Machine-learning estimates, not calculations

| Compound | Symmetry | System | Method | Result |
|---|---|---|---|---|
| quartz (SiO2) | P3221 | Cu-Sr pair (CuSi–SrSi) | ML-predicted HSE06 | association energy for Cu_Si^× + Sr_Si^• ⇌ (Cu_Si-Sr_Si)^• (positive if bound) 3 eV |
| cubic ZnTe | - | C-Re pair (CTe–ReZn) | ML-estimated HSE06 | association energy for EF at the CBM (positive if bound) -0.24 eV |
| diamond (C) | - | Co-Zn pair (CoC–ZnC) | ML-estimated HSE06 | association energy for neutral pair from neutral constituents (positive if bound) 4.93 eV |
| c-Si | - | P-Mn pair (P_Si–Mn_i) | estimated HSE06 | association energy for neutral pair from neutral constituents (positive if bound) 0.38 eV |
| zinc-blende GaP | F-43m | Ba on Ga's site next to Hf on Ga's site | ML-predicted HSE06 | association energy for neutral pair from neutral constituents (positive if bound) 2.17 eV |
| cubic Y2O3 | Ia-3 | Ti-vacancy pair (TiY–VO) | estimated HSE06 | association energy for Ti_Y^• + V_O^•• ⇌ (Ti_Y-V_O)^••• (positive if bound) 0.25 eV |
| HfZrO4 | Pc | Hf-vacancy pair (HfZr–VHf), ordered arrangement of the alloy atoms | ML-HSE06 | association energy for Hf_Zr^× + V_Hf′′ ⇌ (Hf_Zr-V_Hf)′′ (positive if bound) 0.18 eV |
| diamond-cubic Ge | Fd-3m | Bi on Ge's site next to interstitial O | estimated HSE06 | association energy for Bi_Ge^• + O_i^× ⇌ (Bi_Ge-O_i)^• (positive if bound) 0.01 eV |
| CuAu-type InGaAs2 | - | B-Ga pair (B_In–Ga_i), ordered arrangement of the alloy atoms | ML-estimated HSE06 | association energy for B_In^× + Ga_i^••• ⇌ (B_In-Ga_i)^••• (positive if bound) 0.65 eV |
| wurtzite AlN | P63mc | Ca on Al's site next to Fe on Al's site | ML-HSE06 | association energy for Ca_Al′ + Fe_Al′ ⇌ (Ca_Al-Fe_Al)′′ (positive if bound) -0.43 eV |
| cuprite Cu2O | - | C-Sb pair (CCu–SbCu) | ML-estimated HSE06 | association energy for neutral pair from neutral constituents (positive if bound) 0.86 eV |
| bixbyite In2O3 | - | Ba-Mg pair (BaIn–MgIn) | surrogate HSE06 | association energy for Ba_In^× + Mg_In′ ⇌ (Ba_In-Mg_In)′ (positive if bound) 0.58 eV |
| wurtzite GaN | P63mc | Br-Mg pair (BrN–MgGa) | ML-predicted HSE06 | association energy for neutral pair from neutral constituents (positive if bound) 3.87 eV |
| monoclinic HfO2 | P21/c | Si on Hf's site next to interstitial Cr | surrogate HSE06 | association energy for Si_Hf^× + Cr_i^•••• ⇌ (Si_Hf-Cr_i)^•••• (positive if bound) 1.79 eV |
| monoclinic ZrO2 | P21/c | Mg on Zr's site next to Se on O's site | ML-HSE06 | association energy for neutral pair from neutral constituents (positive if bound) 2.67 eV |
| β-Ga2O3 | - | As-Mo pair (AsGa–MoGa) | ML-HSE06 | association energy for neutral pair from neutral constituents (positive if bound) 0.1 eV |